Machine-learning estimates, not calculations

Q: What does ML-predicted r²SCAN+rVV10 give for magnesium(0001) [P6_3/mmc] on a tantalum disilicide (10-10) [P6_422] substrate?
A: The work of separation is 1.97 J/m².

Q: What does ML-predicted r²SCAN+rVV10 give for CoPt(101) [P4/mmm] on a Cr3C(010) [Pnma] substrate?
A: The work of separation is 5.49 J/m².

Task: estimate the ML-predicted r²SCAN+rVV10 result for P63/mmc PdTe(10-10) on I41md NbP(001).
Answer: work of separation 2.79 J/m²

Task: estimate the ML-predicted r²SCAN+rVV10 result for the CuZn(110)–Sr-terminated orthorhombic perovskite-structured strontium zirconate (010) interface (remark: this method failed a lab check: a work of adhesion's change between two substrates).
Answer: work of separation 0.98 J/m²

Q: What does ML-predicted r²SCAN+rVV10 give for Fm-3m Pd(110) on Pmn21 AgCu2PS4(110) (remark: this method failed a lab check: work of separation)?
A: The work of separation is 1.65 J/m².

Q: What does ML-predicted r²SCAN+rVV10 give for molybdenum diboride (10-11) [R-3m] on a tantalum nitride (10-11) [P-62m] substrate?
A: The work of separation is 3.91 J/m².

Task: estimate the ML-predicted r²SCAN+rVV10 result for SrHg(110) [Pm-3m] on a barium hydride (100) [Pnma] substrate (remark: this method failed a lab check: work of separation).
Answer: work of separation 0.74 J/m²

Q: What does ML-predicted r²SCAN+rVV10 give for silica(01-11) [P3_221] on a lithium cobalt oxide (0001) [R-3m] substrate?
A: The work of separation is 1.3 J/m².